Formula  Space group  Theory  Predicted bandgap energy [eV]
MgAl10O16  R3m  ML-HSE06  6.60
CsRbPdI4  Pmmm, no. 47  ML-r2SCAN+rVV10  1.10